| Crystal | Space group | Functional | ωp,max [eV] |
|---|---|---|---|
| monoclinic Ca6 Sr1 Zn2 | C2/m | ML-r²SCAN | 3.62 |
| Ca6Ag2Sn | Immm | ML-r²SCAN | 2.36 |
| tetragonal Sc11 V5 | P4/mmm | ML-r²SCAN | 1.98 |
| hexagonal Dy6 Mn1 Ni2 | P-62m | ML-r²SCAN | 2.16 |
| hexagonal Pt1 Ti1 Zn1 | P6₃/mmc | ML-r²SCAN | 4.14 |
| Sr2AuZn4Sn3 | P-4m2 | ML-r²SCAN | 4.91 |
| hexagonal Al1 La1 Si1 | P-6m2 | ML-r²SCAN | 2.47 |
| orthorhombic Fe1 Ge2 Zn3 | Ibam | ML-r²SCAN | 3.01 |
| rhombohedral Cu4 P2 Sc1 | R-3m | ML-r²SCAN | 4.42 |
| YCu3Ge3P4Pd16S | P4/mmm | ML-r²SCAN | 3.94 |
| orthorhombic Al1 B6 Ti2 | F222 | ML-r²SCAN | 4.88 |
| monoclinic Cr1 In4 Sb1 Te9 V2 | P2/m | ML-r2SCAN+rVV10 | 2.06 |
| Ba2AgMgN | P21/m | ML-r2SCAN+rVV10 | 3.02 |
| tetragonal B2 Ca1 Ir3 | I4/mmm | ML-r²SCAN | 4.92 |
| tetragonal Ag2 Mn1 Nb1 | P4/mmm | ML-r²SCAN | 5.08 |
| tetragonal Ga1 Sr3 Zn2 | P4/mmm | ML-r²SCAN | 4.84 |
| tetragonal Ag7 Au12 Ga24 Mg1 | I4/mcm | ML-r²SCAN | 5.00 |
| triclinic Au2 Ca4 Ga2 Zn1 | P-1 | ML-r²SCAN | 3.74 |
| orthorhombic Rh3 Ti3 Zn1 | Cmmm | ML-r²SCAN | 3.79 |
| rhombohedral Al3 Re1 V4 | R-3m | ML-r²SCAN | 2.02 |
| orthorhombic La1 O6 Pt6 | Immm | ML-r²SCAN | 3.30 |
| rhombohedral Ba7 Bi6 Ir2 Ni3 Sr1 | R-3m | ML-r2SCAN+rVV10 | 2.07 |
| CaNi2Cu2Al | Cmmm | ML-r²SCAN | 6.07 |
| tetragonal Al1 Ta3 | I4/mmm | ML-r²SCAN | 3.81 |